# Approximate values from a learned model for possibly hypothetical materials

Task: estimate the ML-r2SCAN meta-GGA result for crystalline Re on amorphous HfO2 with 4.5 O/nm² between them (remark: a learned potential made the glass).
Answer: unrelaxed work of separation 2.01 J/m²

Q: What does ML-r2SCAN meta-GGA give for a Pt3Co/a-HfO2 gate stack (remark: a learned potential made the glass)?
A: The unrelaxed work of separation is 1.67 J/m².

Q: What does ML-r2SCAN meta-GGA give for a Mo3Ga/a-Al2O3 gate stack (remark: a learned potential made the glass)?
A: The unrelaxed work of separation is 1.23 J/m².

Task: estimate the ML-r2SCAN meta-GGA result for an Ir3Al/a-Al2O3 gate stack (remark: a learned potential made the glass).
Answer: unrelaxed work of separation 2.04 J/m²

Task: estimate the ML-r2SCAN meta-GGA result for an IrSb/a-HfO2 gate stack (remark: a learned potential made the glass).
Answer: unrelaxed work of separation 0.16 J/m²

Q: What does ML-r2SCAN meta-GGA give for a crystalline Ag3Pt/a-HfO2 gate stack (remark: a learned potential made the glass)?
A: The unrelaxed work of separation is 0.70 J/m².

Q: What does ML-r2SCAN meta-GGA give for an AlCa/a-SiO2 gate stack (remark: a learned potential made the glass)?
A: The unrelaxed work of separation is 2.19 J/m².

Task: estimate the ML-r2SCAN meta-GGA result for a largely disordered BaW/a-HfO2 gate stack (remark: a learned potential made the glass).
Answer: unrelaxed work of separation 2.68 J/m²

Q: What does ML-r2SCAN meta-GGA give for crystalline TaZrC2 on amorphous Al2O3 with 2 O/nm² between them (remark: a learned potential made the glass)?
A: The unrelaxed work of separation is 3.09 J/m².

Task: estimate the ML-r2SCAN meta-GGA result for a largely disordered AlBa/a-ZrO2 gate stack (remark: a learned potential made the glass).
Answer: unrelaxed work of separation 2.61 J/m²

Q: What does ML-r2SCAN meta-GGA give for a Nb3Au/a-ZrO2 gate stack, with 4.5 O/nm² at the interface (remark: a learned potential made the glass)?
A: The unrelaxed work of separation is 3.29 J/m².

Q: What does ML-r2SCAN meta-GGA give for WLa3 on amorphous HfSiO4 (remark: a learned potential made the glass)?
A: The unrelaxed work of separation is 2.51 J/m².

Task: estimate the ML-r2SCAN meta-GGA result for NiTl on amorphous HfO2 with 2 O/nm² between them (remark: a learned potential made the glass).
Answer: unrelaxed work of separation 1.11 J/m²

Task: estimate the ML-r2SCAN meta-GGA result for a Zr3Tl/a-ZrO2 gate stack (remark: a learned potential made the glass).
Answer: unrelaxed work of separation 3.19 J/m²

Q: What does ML-r2SCAN meta-GGA give for a crystalline HfTi/a-SiO2 gate stack (remark: a learned potential made the glass)?
A: The unrelaxed work of separation is 3.53 J/m².

Task: estimate the ML-r2SCAN meta-GGA result for crystalline NbWC2 on amorphous Al2O3 (remark: a learned potential made the glass).
Answer: unrelaxed work of separation 1.10 J/m²